La2Ti2O7 (Fd-3m), (110) surface by ML-r2SCAN meta-GGA → valence band maximum below the vacuum level 5.60 eV
body-centered cubic Ta, dilute Zr impurity by ML-r2SCAN meta-GGA → ΔH_sol (elemental solute reference) 0.67 eV
triclinic Zn3(BO3)(OH)2F (P-1) by ML-r2SCAN+rVV10 (remark: without LO-TO splitting) → highest Γ-point phonon frequency 3775 cm-1
molybdenum(110)/1L germanium monosulfide contact by ML-r2SCAN+rVV10 → ideal work of separation (unrelaxed) 4.21 J m-2